Properties predicted by machine learning

When Pd2AgBa8 [P63/mmc, #194] is calculated with ML-r²SCAN, the cohesive energy Ec is 2.8 eV/atom.
We ran ML-r²SCAN on AuGa2La2 [P4/mbm, #127] and found that its ΔHf (incl. SOC) is -0.8 eV/atom.
When Be2Zn2CdS5 [C2, #5] is calculated with ML-r²SCAN+rVV10, the volume per atom is 18 A^3/atom.
We ran ML-r²SCAN+rVV10 on ZnSe(110) (F-43m) on an AlN(11-20) (P63mc) substrate and found that its shortest interfacial contact distance is 2.0 Å.
We ran ML-r²SCAN on Ga2AgPd3 [P4/mmm, #123] and found that its color coordinate L* is 80.
When BaGa2Al [Cmcm] is calculated with ML-r²SCAN, the bulk modulus under hydrostatic loading is 45 GPa.
When MgTe2O6Br2 [P-3, #147] is calculated with ML-r²SCAN+U+rVV10, the band-gap shift per unit pressure is -24 meV/GPa.
When Fe6Co8Sn3Ge3Rh4 [Amm2, #38] is calculated with ML-r²SCAN, the energy of the lowest non-ferromagnetic order relative to the ferromagnetic state is 45 meV per magnetic atom.
We ran ML-r²SCAN+rVV10 on KGa4N4 [P-6m2] and found that its density is 5.2 g/cm3.
We ran ML-r²SCAN+U and HSE06 on Mn3Sc2O8 [C2/m] and found that its maximum polar-mode LO frequency ωLO is 773 cm⁻¹.
We ran ML-r²SCAN on PdNi5Te8 [F-43m, #216] and found that its reflectance trough wavelength is 477 nm.
We ran ML-r²SCAN+rVV10 on MgSe (magnesium selenide) [Pmmn, #59] (at T = 300 K) and found that its lattice thermal conductivity κL is 6 W/(m·K).